Learned estimates of DFT results for known or invented materials (not simulated directly):

compound & symmetry & case & method & E_surf [J/m^2] \\
\hline
CuGePS & No. 160 & (01-12) face & ML-r²SCAN+rVV10 & 0.8 \\
NbFeTe4 & No. 13 & (101) face & ML-r²SCAN+U & 0.1 \\
Hf6RbCsO13 & No. 8 & (010) face & ML-r²SCAN & 1.1 \\
ordered CdTe0.25S0.75 & No. 31 & (010) face & ML-r²SCAN+rVV10 & 0.4 \\
Sc3Sr2Si3 & Cmcm & (010) surface & ML-r²SCAN & 0.6 \\
Bi2Sc5 & No. 62 & (110) face & ML-GGA-PBEsol & 1.0 \\
Fe2CdCu6Pb3S12 & No. 82 & (101) face & ML-r²SCAN & 0.4 \\
Li3ThGe2 & P-3m1 & (001) surface & ML-GGA-PBEsol & 0.9 \\